Surrogate-model predictions

Calculations on ErMg(110) (Pm-3m) on top of PrCd(111) (Pm-3m) with estimated r²SCAN+rVV10 yield an interfacial work of separation of 1.8 J/m².
With estimated r²SCAN+rVV10, we obtain for Cc Cu2GeS3(010) on F-43m ZnS(110) an interfacial work of separation of 1.3 J/m².
With estimated r²SCAN+rVV10, we obtain for W(110) (Im-3m) on top of YGa2(11-20) (P6/mmm) an interfacial work of separation of 3.6 J/m².
With estimated r²SCAN+rVV10, we obtain for I4/mcm Ir3Si(001) on P-3m1 HfS2(0001) (remark: this method failed a lab check: work of separation) an interfacial work of separation of 1.2 J/m².
With estimated r²SCAN+rVV10, we obtain for LaCd(111) (Pm-3m) on top of Ta3AlC2(0001) (P63/mmc) an interfacial work of separation of 2.9 J/m².
With estimated r²SCAN+rVV10, we obtain for Ni3P(110) (I-4) on top of RbNdO2(0001) (R-3m) (remark: this method failed a lab check: work of separation) an interfacial work of separation of 0.6 J/m².
With estimated r²SCAN+rVV10, we obtain for SrTl(110) (Pm-3m) on top of AlGa3N4(010) (Cm) [wurtzite (11-20)] (remark: this method failed a lab check: work of separation) an interfacial work of separation of 1.3 J/m².
Calculations on Pnma Pt2Ge3(100) on R-3m NaHoS2(0001) with estimated r²SCAN+rVV10 (remark: this method failed a lab check: work of separation) yield an interfacial work of separation of 0.8 J/m².
With estimated r²SCAN+rVV10, we obtain for Si2CN4(100) (Aea2) on top of K2PtS2(001) (Immm) an interfacial work of separation of 0.4 J/m².
With estimated r²SCAN+rVV10, we obtain for Pd(110) (Fm-3m) on top of KSnAs(10-10) (P63mc) (remark: this method failed a lab check: work of separation) an interfacial work of separation of 2.2 J/m².
Calculations on TiTe2(0001) (P-3m1) on top of RbO(011) (Immm) with estimated r²SCAN+rVV10 (remark: this method failed a lab check: work of separation) yield an interfacial work of separation of 0.4 J/m².
Calculations on SrAgP(10-10) (P63/mmc) on top of PbSb2O6(11-20) (P-31m) with estimated r²SCAN+rVV10 yield an interfacial work of separation of 1 J/m².
Calculations on Li(110) on LiTaO3(10−10) (lithium niobate structure) with estimated r²SCAN+rVV10 (remark: this method failed a lab check: a work of adhesion's change between two substrates) yield an interfacial work of separation of 1.5 J/m².
With estimated r²SCAN+rVV10, we obtain for P63/mmc Hf3Al3C5(0001) on P-62m Pd2Si(10-10) an interfacial work of separation of 3.3 J/m².
With estimated r²SCAN+rVV10, we obtain for LuMg(100) (Pm-3m) on top of AgGaTe2(101) (I-42d) (remark: this method failed a lab check: work of separation) an interfacial work of separation of 2.4 J/m².
Calculations on TiRe(100) (Pm-3m) on top of Al(100) (Fm-3m) with estimated r²SCAN+rVV10 yield an interfacial work of separation of 5.2 J/m².
Calculations on Ni(110) (Fm-3m) on top of LaSeF(10-10) (P63/mmc) with estimated r²SCAN+rVV10 (remark: this method failed a lab check: work of separation) yield an interfacial work of separation of 0.6 J/m².
Calculations on CuAl2(110) (I4/mcm) on top of PdGe(101) (Pnma) with estimated r²SCAN+rVV10 yield an interfacial work of separation of 2.3 J/m².
Calculations on V2B3(111) (Cmcm) on top of Co(10-10) (P63/mmc) with estimated r²SCAN+rVV10 yield an interfacial work of separation of 3.9 J/m².
With estimated r²SCAN+rVV10, we obtain for I-4 Ti3Ge(110) on Im-3 IrAs3(110) (remark: this method failed a lab check: work of separation) an interfacial work of separation of 3.2 J/m².
With estimated r²SCAN+rVV10, we obtain for Pd3Te2(110) (Cmcm) on top of ScGe(001) (Cmcm) an interfacial work of separation of 2.3 J/m².
Calculations on C2/m Ta2Te3(20-1) on P-3m1 Zr5Te6(10-11) with estimated r²SCAN+rVV10 yield an interfacial work of separation of 0.3 J/m².
With estimated r²SCAN+rVV10, we obtain for P63/mmc BaNiO3(10-10) on Cmc21 Mg2PN3(100) an interfacial work of separation of 1.1 J/m².
With estimated r²SCAN+rVV10, we obtain for PdCoO2(0001) (R-3m) on top of InBr(010) (Cmcm) (remark: this method failed a lab check: work of separation) an interfacial work of separation of 2 J/m².
Calculations on Pb(111) on TaC(001) (rock salt structure) with estimated r²SCAN+rVV10 (remark: this method has passed no lab check, and failed one on pairs that react) yield an interfacial work of separation of 1 J/m².
Calculations on Ru(10-10) (P63/mmc) on top of PtGe2(101) (Pnnm) with estimated r²SCAN+rVV10 yield an interfacial work of separation of 3.7 J/m².
With estimated r²SCAN+rVV10, we obtain for Na(100) (Im-3m) on top of BaCu2O2(112) (I41/amd) (remark: this method failed a lab check: work of separation) an interfacial work of separation of 0.9 J/m².
With estimated r²SCAN+rVV10, we obtain for Fd-3m TiW(100) [bcc (100)] on Fm-3m LaP(100) (remark: this method failed a lab check: work of separation) an interfacial work of separation of 2.7 J/m².
Calculations on Mg(0001) bonded to V2C(110) (ζ-Fe2N structure) with estimated r²SCAN+rVV10 (remark: this method has passed no lab check, and failed one on pairs that react) yield an interfacial work of separation of 2.4 J/m².
Calculations on Fm-3m ScB12(110) on Fm-3m Al(110) with estimated r²SCAN+rVV10 yield an interfacial work of separation of 2.5 J/m².
With estimated r²SCAN+rVV10, we obtain for R-3m As(0001) on Im-3m W(111) an interfacial work of separation of 2.9 J/m².
With estimated r²SCAN+rVV10, we obtain for Nb2Se3(10-1) (P21/m) on top of SrWO4(101) (I41/a) (remark: this method failed a lab check: work of separation) an interfacial work of separation of 0.5 J/m².